ML estimates (not simulated directly):

Calculations on V_Lu in LuZnAsO [P4/nmm] with ML-HSE06 (remark: further charges may be stable) yield a (0/-) thermodynamic transition level above the valence band edge of 0.0 eV.
With ML-r2SCAN with HSE06 band edges, we obtain for W_Te in SrWTeO5F2 [P21/c] (remark: further charges may be stable) a (0/-) thermodynamic transition level above the valence band edge of 4.0 eV.
With ML-r2SCAN with HSE06 band edges, we obtain for N_Se in Tl2Se2O5 [P1] (remark: further charges may be stable) a (0/-) thermodynamic transition level above the valence band edge of 1.4 eV.
With ML-r2SCAN+rVV10 with HSE06 band edges, we obtain for Te on Mg's site in Mg8Te2WSe7S [P-1] (remark: further charges may be stable) a (0/-) thermodynamic transition level above the valence band edge of 1.0 eV.
With ML-HSE06, we obtain for Si_Sb in Ba5Sb4 [Cmce] (remark: further charges may be stable) a (0/-) thermodynamic transition level above the valence band edge of 0.2 eV.
With ML-r2SCAN with HSE06 band edges, we obtain for Ni_Bi in Sr2Bi2O2Se3 [C2/m] (remark: further charges may be stable) a (0/-) thermodynamic transition level above the valence band edge of 0.2 eV.
Calculations on S_Ga in MgGa2S4 [Pnma] with ML-HSE06 (remark: further charges may be stable) yield a (0/-) thermodynamic transition level above the valence band edge of 1.7 eV.
Calculations on F_O in GdAl(BO3)2 [P-1] with ML-r2SCAN with HSE06 band edges (remark: further charges may be stable) yield a (0/-) thermodynamic transition level above the valence band edge of 5.5 eV.
Calculations on As_F in SrMgAsF [P4/nmm] with ML-HSE06 (remark: further charges may be stable) yield a (0/-) thermodynamic transition level above the valence band edge of 2.0 eV.
With ML-HSE06, we obtain for Ge_i in CaGeO3 [R-3] (remark: further charges may be stable) a (0/-) thermodynamic transition level above the valence band edge of 4.8 eV.
Calculations on As on Te's site in Sc2Te5 [Pbcn] with ML-HSE06 (remark: further charges may be stable) yield a (0/-) thermodynamic transition level above the valence band edge of 0.0 eV.
With ML-HSE06, we obtain for V_Se in CdBeSe2 [P31m] (remark: further charges may be stable) a (0/-) thermodynamic transition level above the valence band edge of 2.3 eV.
Calculations on Ta_Ti in TiO2 [P21/c] with ML-HSE06 (remark: further charges may be stable) yield a (0/-) thermodynamic transition level above the valence band edge of 3.9 eV.
With ML-HSE06, we obtain for Al_Pb in PbO [Pbcm] (remark: further charges may be stable) a (0/-) thermodynamic transition level above the valence band edge of 2.9 eV.
Calculations on Li_Mg in SrMgF4 [Cmc21] with ML-HSE06 (remark: further charges may be stable) yield a (0/-) thermodynamic transition level above the valence band edge of 1.3 eV.
Calculations on H_i in KCu3Te2 [C2/m] with ML-HSE06 (remark: further charges may be stable) yield a (0/-) thermodynamic transition level above the valence band edge of 0.3 eV.
Calculations on O on Se's site in Cu2MgSiSe2S2 [Fmm2] with ML-HSE06 (remark: further charges may be stable) yield a (0/-) thermodynamic transition level above the valence band edge of 2.2 eV.
Calculations on O vacancy in K3SbO4 [C2/c] with ML-r2SCAN with HSE06 band edges (remark: further charges may be stable) yield a (0/-) thermodynamic transition level above the valence band edge of 4.0 eV.
With ML-r2SCAN+rVV10 with HSE06 band edges, we obtain for Li_Zn in CdZn4Te4S [Imm2] (remark: further charges may be stable) a (0/-) thermodynamic transition level above the valence band edge of 0.0 eV.
Calculations on W_Zr in orthorhombic Zr3N4 with ML-HSE06 (remark: further charges may be stable) yield a (0/-) thermodynamic transition level above the valence band edge of 2.2 eV.
Calculations on As_Te in Bi3SbTe6 [R-3m] with ML-r2SCAN+rVV10 with HSE06 band edges (remark: further charges may be stable) yield a (0/-) thermodynamic transition level above the valence band edge of 0.0 eV.
Calculations on C_O in AgCuZnSiO4 [I-4] with ML-HSE06 (remark: further charges may be stable) yield a (0/-) thermodynamic transition level above the valence band edge of 1.3 eV.
With ML-HSE06, we obtain for Mg_La in LaCuTeS [P21/c] (remark: further charges may be stable) a (0/-) thermodynamic transition level above the valence band edge of 0.0 eV.
With ML-r2SCAN with HSE06 band edges, we obtain for V_B in Zn2BN2Br [P-1] (remark: further charges may be stable) a (0/-) thermodynamic transition level above the valence band edge of 2.5 eV.
Calculations on N_I in Li6NI3 [Ibca] with ML-HSE06 (remark: further charges may be stable) yield a (0/-) thermodynamic transition level above the valence band edge of 1.1 eV.
Calculations on K_Ba in BaCuTeF [P4/nmm] with ML-HSE06 (remark: further charges may be stable) yield a (0/-) thermodynamic transition level above the valence band edge of 0.0 eV.
With ML-r2SCAN with HSE06 band edges, we obtain for V_B in MgB2N2 [R-3m] (remark: further charges may be stable) a (0/-) thermodynamic transition level above the valence band edge of 0.4 eV.
With ML-DD-RSH-CAM, we obtain for Ag on P's site in AgGaAlP5 [I-4] (remark: further charges may be stable) a (0/-) thermodynamic transition level above the valence band edge of 0.9 eV.
With ML-r2SCAN+rVV10 with HSE06 band edges, we obtain for Nb_W in WSe2 [P63/mmc] (remark: further charges may be stable) a (0/-) thermodynamic transition level above the valence band edge of 0.1 eV.
With ML-HSE06, we obtain for S on O's site in CaNb2O4 [Pbcm] (remark: further charges may be stable) a (0/-) thermodynamic transition level above the valence band edge of 1.8 eV.
Calculations on N on As's site in Hf2RhIrAs2 [Pm] with ML-HSE06 (remark: further charges may be stable) yield a (0/-) thermodynamic transition level above the valence band edge of 0.3 eV.
Calculations on Mg on Al's site in Sr3Al2As4 [C2/c] with ML-HSE06 (remark: further charges may be stable) yield a (0/-) thermodynamic transition level above the valence band edge of 0.0 eV.